Compound; Functional; Remark; Work of separation [J m⁻²]
Al(111) on CaMoO4(112) (scheelite structure); ML-r2SCAN+rVV10; this method failed a lab check; 0.80
Rh(001) on a Ni2B(112) (CuAl2 structure) substrate; ML-r2SCAN+rVV10; this method failed a lab check; 4.71
V(110) on Ca-ended CaTiO3(010) (orthorhombic perovskite structure); ML-r2SCAN+rVV10; this method failed a lab check; 1.78
RuAl(110) on a MoO2(−101) (tugarinovite structure) substrate; ML-r2SCAN+rVV10; this method failed a lab check; 2.05
Pd(001) on BeAl2O4(101) (olivine structure); ML-r2SCAN+rVV10; this method failed a lab check; 1.39
Ag(001) on a C-terminated Ti3AlC(001) (antiperovskite structure) substrate; ML-r2SCAN+rVV10; this method failed a lab check; 2.20
Sc(0001) on a TeO2(100) (paratellurite structure) substrate; ML-r2SCAN+rVV10; this method failed a lab check; 5.59
Pt(001) on a LiGaO2(010) (β-NaFeO2 structure) substrate; ML-r2SCAN+rVV10; this method failed a lab check; 1.59
Cu(001) on a ZrO2(100) (polar orthorhombic hafnia structure) substrate; ML-r2SCAN+rVV10; this method failed a lab check; 1.11
Pd(001) on a VSi2(11−21) (C40 structure) substrate; ML-r2SCAN+rVV10; this method failed a lab check; 4.40
CuAu(101) on a TiSi-terminated Ti5Si3(10−11) (Mn5Si3 structure) substrate; ML-r2SCAN+rVV10; this method failed a lab check; 2.99
Ni(001) on a HfSi2(101) (C49 structure) substrate; ML-r2SCAN+rVV10; this method failed a lab check; 4.29